Read every value below as a machine-learned estimate of what the stated method would give, not as a calculation or measurement. Some random noise has been added.

For a Br–F defect pair (Br_O–F_O) in wurtzite zinc oxide, the ML-estimated hybrid DFT (HSE06) binding energy (positive if they attract) (between neutral defects) is about 0.5 eV.
[ML-estimated hybrid DFT (HSE06)] The pair dissociation energy (energy needed to split the neutral pair into isolated neutral defects) for a single Te atom replacing Se and an added Cl atom on top of the layer side by side in monolayer WSe₂ is 0.5 eV.
The binding energy (positive if they attract) (between neutral defects) that ML-estimated hybrid DFT (HSE06) assigns to the Mn-Mn pair (Mn(Zn)–Mn(i)) in ZnTe (zinc telluride) is 2.6 eV.
What does ML-estimated hybrid DFT (HSE06) give for the complex binding energy for neutral pair from neutral constituents (energy released on pairing) of the Ta-W pair (Ta_i–W_i) in c-BN? 4.1 eV.
For a vacancy–Sr defect pair (V_O–Sr_Si) in alpha-quartz silicon(IV) oxide, the E_bind (neutral pair from neutral constituents, energy released on pairing) at the ML-estimated hybrid DFT (HSE06) level of theory is 7.14 eV.
For the binding energy E_b (neutral pair from neutral constituents, isolated defects minus complex) for a sulfur–niobium defect pair (S_{i}–Nb_{Zn}) in cubic SZn, the ML-estimated hybrid DFT (HSE06) value is 3.2 eV.
According to ML-estimated hybrid DFT (HSE06), the binding energy of the complex (positive = bound) for neutral pair from neutral constituents for a defect pair of a Zr substitutional and a Co substitutional in diamond (carbon) equals 2.0 eV.
The ML-estimated hybrid DFT (HSE06) binding energy (positive if they attract) (between neutral defects) for the Ni_{Ti}-Nb_{i} associate in anatase (titania) is 5.0 eV.
Property: binding energy of the complex (neutral pair from neutral constituents, positive = bound); system: a defect pair of a Re-on-Al substitution and the vanadium interstitial in θ-Al2O3 (#12); ML-estimated hybrid DFT (HSE06) value: 3.0 eV.
System: the (Si_O–Sr_Sn) defect complex in α-SnO (P4/nmm); functional: ML-estimated hybrid DFT (HSE06); E_b (positive = bound) for neutral defects: -0.1 eV.
The ML-estimated hybrid DFT (HSE06) value of the binding energy (positive if they attract) (between neutral defects) for C on As's site next to interstitial Cr in zinc-blende AlAs (F-43m) is about 1.9 eV.
For In on Zr's site next to interstitial Pt in monoclinic ZrO2 (P21/c), we find the ML-estimated hybrid DFT (HSE06) E_bind for neutral pair from neutral constituents (positive if bound) to be 4.5 eV.
Within ML-estimated hybrid DFT (HSE06), the binding energy (positive if they attract) (between neutral defects) for a Vac_O-Bi_Sn pair in α-tin monoxide (P4/nmm) comes to 0.8 eV.
Next is a vacancy of Hf next to vanadium on Si's site in HfSiO4 (I41/amd), where ML-estimated hybrid DFT (HSE06) puts the E_bind for neutral defects (isolated defects minus complex) at 5.48 eV.
The E$_{bind}$ (neutral pair from neutral constituents, isolated defects minus complex) obtained with ML-estimated hybrid DFT (HSE06) for the ($\mathrm{B_{Ti}}$ + $\mathrm{Nb_{Ti}}$) complex in tetragonal TiSrO$_3$ is about 3.3 eV.
Based on ML-estimated hybrid DFT (HSE06), the binding energy of the complex for neutral pair from neutral constituents (energy cost of separating the pair) for the Li_i–Pt_Si complex in alpha-quartz silica is estimated at 6.43 eV.
Within ML-estimated hybrid DFT (HSE06), the Eb (neutral defects, energy released on pairing) for the Ag–Nb complex (Ag_{B}–Nb_{i}) in cubic boron nitride (F-43m) comes to 5.2 eV.
For a defect pair of a Cl-for-O substitution and a F-for-O substitution (Cl_O–F_O) in disilicon dinitride oxide (Cmc21), the binding energy Eb (neutral defects, positive means attraction) at the ML-estimated hybrid DFT (HSE06) level of theory is 0.6 eV.
